Neural-network predictions:

Q: What does ML-DFT (r2SCAN) give for the (010) surface of Ca2SiSn3O10 (Pc) (from the bulk band edges)?
A: The ionisation energy is 7.36 eV.

Task: estimate the ML-hybrid DFT (HSE06) result for the (001) face of CuO$_3$Ta (C2/m) (from the bulk band edges).
Answer: ionisation energy 6.22 eV

Task: estimate the ML-DFT (r2SCAN) result for the (011) surface of Cs(AsF6)F (Pnma) (from the bulk band edges).
Answer: ionisation energy 9.55 eV

Q: What does ML-DFT (r2SCAN) give for the (103) surface of ZnSnAs2 (P-4m2) (from the bulk band edges)?
A: The ionisation energy is 4.92 eV.

Task: estimate the ML-hybrid DFT (HSE06) result for the (010) face of ferrous metasilicate (FeSiO$_3$) (Pbcn) (from the bulk band edges).
Answer: ionisation energy 5.92 eV

Task: estimate the ML-hybrid DFT (HSE06) result for the (101) face of vanadium monoxide (VO) (Pmmn) (from the bulk band edges).
Answer: ionisation energy 2.56 eV

Q: What does ML-hybrid DFT (HSE06) give for the (001) face of AlGaO$_3$ (C2/m) (from the bulk band edges)?
A: The ionisation energy is 9.33 eV.

Q: What does ML-hybrid DFT (HSE06) give for the (0001) face of lithium hexafluoroarsenate (LiAsF$_6$) (R$\bar{3}$) (from the bulk band edges)?
A: The ionisation energy is 12.01 eV.

Task: estimate the ML-DFT (r2SCAN) result for the (10$\bar{1}$2) face of FeGa$_2$In$_2$NO$_7$Zn (P3m1) (from the bulk band edges).
Answer: ionisation energy 5.71 eV

Task: estimate the ML-hybrid DFT (HSE06) result for the (110) face of Li$_4$O$_3$Rb$_2$ (I4/mmm) (from the bulk band edges).
Answer: ionisation energy 3.51 eV

Task: estimate the ML-DFT (r2SCAN) result for the (11-20) surface of Bi2CrMoO6 (R3) (from the bulk band edges).
Answer: ionisation energy 4.87 eV

Q: What does ML-hybrid DFT (HSE06) give for the (101) surface of BaSe3 (P-421m) (from the bulk band edges)?
A: The ionisation energy is 5.17 eV.

Q: What does ML-DFT (r2SCAN) give for the (210) face of Ag$_2$BeS$_4$Si (Pna2$_1$) (from the bulk band edges)?
A: The ionisation energy is 6.21 eV.

Task: estimate the ML-r2SCAN+rVV10 result for the (001) face of F$_7$H$_8$P$_2$Pa (P2$_1$/c) (from the bulk band edges).
Answer: ionisation energy 7.80 eV

Q: What does ML-hybrid DFT (HSE06) give for the (11$\bar{1}$) face of strontium thiocyanate (Sr(SCN)$_2$) (C2/c) (from the bulk band edges)?
A: The ionisation energy is 7.29 eV.

Task: estimate the ML-hybrid DFT (HSE06) result for the (011) face of C$_{10}$H$_{10}$N$_2$ (P2$_1$) (from the bulk band edges).
Answer: ionisation energy 5.84 eV

Task: estimate the ML-DFT (r2SCAN) result for the (010) face of P$_3$SiY (P2$_1$/c) (from the bulk band edges).
Answer: ionisation energy 4.85 eV

Task: estimate the ML-DFT (r2SCAN) result for the (11$\bar{2}$0) face of CaFe$_2$Na$_3$O$_{12}$P$_3$ (R$\bar{3}$c) (from the bulk band edges).
Answer: ionisation energy 4.02 eV

Task: estimate the ML-hybrid DFT (HSE06) result for the (001) face of magnesium oxalate (MgC$_2$O$_4$) (P2$_1$/c) (from the bulk band edges).
Answer: ionisation energy 8.90 eV

Task: estimate the ML-r2SCAN+rVV10 result for the (011) face of Br$_3$EuFr (Pnma) (from the bulk band edges).
Answer: ionisation energy 3.39 eV

Q: What does ML-hybrid DFT (HSE06) give for the (100) face of Cl$_{15}$InK$_2$Sb$_4$ (P$\bar{1}$) (from the bulk band edges)?
A: The ionisation energy is 6.85 eV.

Task: estimate the ML-hybrid DFT (HSE06) result for the (100) face of zircon-type AsO$_4$Tm (from the bulk band edges) (remark: 4f levels left out).
Answer: ionisation energy 9.27 eV

Task: estimate the ML-hybrid DFT (HSE06) result for the (001) face of HfO$_{16}$P$_4$Sn$_3$ (C2) (from the bulk band edges).
Answer: ionisation energy 7.05 eV

Task: estimate the ML-hybrid DFT (HSE06) result for the (100) surface of NaMgPO4 (Pnma) (from the bulk band edges).
Answer: ionisation energy 6.14 eV

Q: What does ML-r2SCAN+rVV10 give for the (101) face of AsBBaS$_4$ (Pnma) (from the bulk band edges)?
A: The ionisation energy is 5.93 eV.

Q: What does ML-hybrid DFT (HSE06) give for the (010) face of AsO$_7$VZn$_2$ (Cm) (from the bulk band edges)?
A: The ionisation energy is 8.35 eV.

Task: estimate the ML-r2SCAN+rVV10 result for the (310) face of Cr$_3$CsS$_5$ (C2/m) (from the bulk band edges).
Answer: ionisation energy 4.93 eV

Q: What does ML-r2SCAN+rVV10 give for the (10$\bar{3}$) face of BaO$_4$SiSr (P2$_1$/m) (from the bulk band edges)?
A: The ionisation energy is 5.27 eV.

Task: estimate the ML-DFT (r2SCAN) result for the (0001) face of BaGaIrO$_6$ (P312) (from the bulk band edges).
Answer: ionisation energy 3.54 eV

Task: estimate the ML-r2SCAN+rVV10 result for the (010) face of Be$_3$MgTe$_4$ (Pmn2$_1$) (from the bulk band edges).
Answer: ionisation energy 5.50 eV

Task: estimate the ML-hybrid DFT (HSE06) result for the (11-22) surface of Mg2Si3As3P3 (P-6m2) (from the bulk band edges).
Answer: ionisation energy 5.13 eV

Q: What does ML-DFT (r2SCAN) give for the (20$\bar{1}$) face of Ag$_3$As$_2$O$_8$ (P2$_1$/c) (from the bulk band edges)?
A: The ionisation energy is 7.07 eV.